Surrogate-model predictions

We ran estimated r2SCAN+rVV10 on Pb(001) on Ta3N5(011) (pseudobrookite structure) (remark: this method failed its lab check) and found that its separation work is 0.7 J m-2.

We ran estimated r2SCAN+rVV10 on InAs (110) [F$\bar{4}$3m] covered by Fe (110) [Im$\bar{3}$m] (remark: this method failed a lab check: work of separation) and found that its ideal work of separation (W$_{sep}$) is 2.1 J m-2.